ML-r2SCAN+SOC gives CaLaMnO$_{6}$Sb (No. 7) a valence-band spin-splitting strength α$_{v}$ of 0.059 eV Å.

ML-r2SCAN+SOC predicts that the mercury copper tin sulfide HgCu$_{2}$SnS$_{4}$ (No. 152) has a valence-band spin-splitting strength α$_{v}$ of 0.141 eV Å.

ML-r2SCAN+SOC gives the sodium manganese indium oxide NaMnInO$_{4}$ (No. 74) a valence-band spin-splitting strength α$_{v}$ of 0.000 eV Å.

ML-r2SCAN+SOC predicts that LaSnS3 (P21/c) has a valence-band spin-splitting strength α$_{v}$ of 0.000 eV Å.